CuZn(110) in contact with MgF2(110) by ML-r²SCAN+rVV10 with HSE06 band edges → barrier height Φ_Bn 2.89 eV
BaSiAs2 in I-42d, (001) surface by an ML model of the study of adsorption in HSE06 (starting from r²SCAN+rVV10's structures) → adsorption energy E_ads of O at the HSE06 level -0.78 eV
YGe3As4 in I213 by ML-r²SCAN+rVV10 → hole eff. mass 1.14 m0
amorphous Ge12Si12Te76 by ML-r²SCAN with HSE06's shift (remark: a learned potential made the glass; this method failed a lab check) → predicted Tauc gap energy E_T 0.72 eV
amorphous Si48Hf35Ta17 oxide by ML-r²SCAN+rVV10 (remark: a learned potential made the glass) → energy of formation from the elements -3.19 eV per atom
Pd3Sn7 in Im-3m, (211) surface by ML-DFT-r2SCAN → work function φ 4.30 eV
BaCuAl3N4 in P-1 by ML-DFT-HSE06 → predicted energy gap 2.52 eV
non-crystalline Ge27S40Se33 by ML-r²SCAN+rVV10 (remark: a learned potential made the glass) → density ρ 3.26 g/cm³
B dissolved in Ta at 450 K by ML-DFT-r2SCAN → ΔG_seg at grain boundaries -2.65 eV
BaGdF5 in P42/m by ML-DFT-HSE06 → high-frequency dielectric constant 2.43
SrReO3 in Pnma, V_O^0, O-rich by ML-DFT-r2SCAN → defect formation energy 4.86 eV
a-SiO2/a-HfO2 (oxide layer: 75% Pm + 25% Mo) by ML-DFT-r2SCAN (remark: a learned potential made the glass; this method failed a lab check; the HfO2 is largely crystalline) → Vth change -0.423 V